{"compound": "MoFeRhGe", "space_group": "No. 81", "method": "ML-r2SCAN", "C66 [GPa]": 85.7}
{"compound": "Ca₅Si₄", "space_group": "No. 12", "method": "ML-r2SCAN", "C66 [GPa]": 38.6}
{"compound": "C₁₀H₁₂O₄Se", "space_group": "No. 4", "method": "ML-r2SCAN+rVV10", "C66 [GPa]": 6.8}
{"compound": "Sr₃CaPd₂MgO₁₀", "space_group": "No. 107", "method": "ML-r2SCAN+U", "C66 [GPa]": 64.5}
{"compound": "NaBa2Al4(CO3)4(OH)8I", "space_group": "P4/nmm", "method": "ML-r2SCAN+rVV10", "C66 [GPa]": 34.5}
{"compound": "CoRhTeO₆", "space_group": "No. 102", "method": "ML-r2SCAN+U and HSE06", "C66 [GPa]": 216.4}
{"compound": "Na₂BaSi₄", "space_group": "No. 46", "method": "ML-r2SCAN", "C66 [GPa]": 16.7}
{"compound": "RuAu2Sn", "space_group": "P4/mmm", "method": "ML-r2SCAN", "C66 [GPa]": 64.7}